Approximate values from a learned model for known or invented materials:

Formula  Theory  Density [g/cm^3]
a-Ge₃₆Se₂₆Te₃₈  an ML model of a learned potential  4.87